Surrogate-model predictions

NiAs(10-10)/Sr3SiO(100) interface | surrogate r²SCAN+rVV10 (remark: this method failed a lab check: work of separation) | work of separation 1.69 J m-2